Estimates for ideal, clean interfaces

{"formula": "cubic Laves phase ScNi₂(110)/cubic LaPb₃(100) stack", "xc": "ML-predicted r2SCAN+rVV10", "work of separation [J/m2]": 2.66}
{"formula": "monoclinic CoGe(001)/orthorhombic HfTe₅(010) stack", "xc": "ML-predicted r2SCAN+rVV10", "work of separation [J/m2]": 1.24}
{"formula": "orthorhombic Ag₂BaSnSe₄(001)/tetragonal SrMoO₄(112) stack", "xc": "ML-predicted r2SCAN+rVV10", "work of separation [J/m2]": 0.73}
{"formula": "cubic ZrN(100)/cubic Si(110) stack", "xc": "ML-predicted r2SCAN+rVV10", "remark": "this method failed a lab check: work of separation", "work of separation [J/m2]": 2.06}
{"formula": "cubic ZrN(100)/orthorhombic Nb₃B₄(001) stack", "xc": "ML-predicted r2SCAN+rVV10", "work of separation [J/m2]": 5.35}
{"formula": "hexagonal ZrB₂(112̄0)/tetragonal Ta₂B(101) stack", "xc": "ML-predicted r2SCAN+rVV10", "work of separation [J/m2]": 4.68}
{"formula": "Fm-3m CoSi2(110) on Pm-3m TiRe(100)", "xc": "ML-predicted r2SCAN+rVV10", "work of separation [J/m2]": 4.99}
{"formula": "orthorhombic Pd₃Te₂(010)/cubic PbTiO₃(100) stack", "xc": "ML-predicted r2SCAN+rVV10", "remark": "this method failed a lab check: work of separation", "work of separation [J/m2]": 1.02}